Estimates for ideal, clean interfaces

Compound & Theory & Remark & Ideal work of separation (W_sep) [J m-2] \\
\hline
cubic K₂SnCl₆(111) covered by bct In(101) & ML-r²SCAN+rVV10 & this method failed a lab check: work of separation & 0.2 \\